crystal & symmetry & system & functional & remark & result \\
\hline
tetragonal Hf2Ti3GeO12 & P-42c & - & ML-r²SCAN+D4 & without LO-TO splitting & highest-frequency Γ mode without LO–TO splitting 835 cm-1 \\
amorphous Ti49Te33Ta18 oxide & - & - & ML-r²SCAN+rVV10 & a learned potential made the glass & Young's modulus 79 GPa \\
2L-BiFeTe4 & - & - & ML-r²SCAN+rVV10 & this method failed a lab check & ideal work of separation 0.369 J m⁻² \\
amorphous Si45Sn45Ga10 oxide & - & - & ML-r²SCAN & a learned potential made the glass & static dielectric constant 8.4 \\
cubic C & Fd-3m & interstitial H & ML-HSE06 & further charges may be stable & E(0/−) - E_VBM 3.51 eV \\
β-Al0.75In0.5Ga0.75O3/β-Al0.25Ga1.75O3 interface, coherently strained to (001)-oriented β-Al0.75Ga1.25O3 & - & - & an ML model of a dielectric-dependent hybrid with spin–orbit coupling & this method failed a lab check & band offset CBM(β-Al0.25Ga1.75O3) − CBM(β-Al0.75In0.5Ga0.75O3) 0.24 eV \\
rhombohedral Zr6GeBr12 & R-3 & (02-21) face & ML-r²SCAN+rVV10 & - & surface energy 0.27 J m⁻² \\
rhombohedral MgTl2TeSe & R-3m & - & ML-r²SCAN+rVV10 & - & shear modulus of elasticity 17.3 GPa \\